Learned estimates of DFT results for materials that may not exist (not first-principles results).

When the (11-21) facet of Ba2ZnNiO5 in P-62m, no. 189 (from the bulk band edges) is calculated with ML-r2SCAN+U, the ionization potential is 5.37 eV. We ran ML-r2SCAN+rVV10 on amorphous Si0.52Sc0.31B0.17O1.485N0.184 (remark: a learned potential made the glass) and found that its ΔE_form is -2.90 eV/atom. We ran ML-HSE06 + spin-orbit coupling on the In0.1875Al0.8125As0.9375P0.0625/InxAl1−xAs (x = 0.0625) heterojunction grown on GaAs(001) (remark: this method failed a lab check) and found that its VBO (In0.1875Al0.8125As0.9375P0.0625 relative to In0.0625Al0.9375As) is 0.08 eV. We ran ML-r2SCAN+rVV10 with HSE06 band edges on Ru(0001) bonded to Ta3N5(011) and found that its n-SBH is 0.35 eV. When amorphous Al49Mg27Ti24 oxide is calculated with ML-DFT (r2SCAN) (remark: a learned potential made the glass), the energy of formation per atom is -3.06 eV/atom. We ran ML-DFT (r2SCAN) on NaLa2SbO6 in P21/c and found that its static dielectric constant is 18.7. When the (043) facet of Pr4Zr5Ge6 in Cmc21, no. 36 is calculated with ML-DFT (r2SCAN), the surface energy is 1.40 J m-2. When amorphous Ca51B32Si11Mg6 oxynitride with 25% N is calculated with ML-r2SCAN with HSE06's shift (remark: a learned potential made the glass; this method failed a lab check), the estimated Tauc optical gap is 4.74 eV.